Estimates, from a fitted model

# ML-estimated formation enthalpy [eV/atom]; ML-estimated polycrystalline shear modulus [GPa]; ML-estimated Debye temperature [K]; ML-estimated compression modulus [GPa]
Na2Ir3O7: -1.19 52 338 134
rhombohedral Br<sub>6</sub>CdCs<sub>4</sub> (R-3c): -1.86 6.4 114 12.1
AlAuTa: -0.31 79 298 183
Al<sub>11</sub>Li<sub>3</sub>: -0.10 30.3 456 60
Pt<sub>4</sub>Sc<sub>3</sub>: -1.15 49.6 253 165
KO<sub>5</sub>Sr<sub>2</sub>V: -2.88 32.0 359 57
AlFO<sub>4</sub>PbSi: -2.87 53 416 94
Ir0.75Re0.25: -0.18 235 430 362
AsRb<sub>3</sub>S<sub>3</sub>: -1.12 7.6 168 16.3
H<sub>2</sub>Na: -0.20 13.8 474 16.8
BrFeO: -1.25 18.7 234 32.6
Mn3N (Pm-3n): -0.31 91 490 155
Cu<sub>7</sub>Pd<sub>3</sub>: -0.11 47.5 313 155
EuHF: -2.46 31.9 307 55
monoclinic CuH<sub>12</sub>O<sub>10</sub>Se (C2/c): -0.96 12.4 355 25.3
LaAl<sub>0.55</sub>Ni<sub>4.45</sub>: -0.34 57 365 129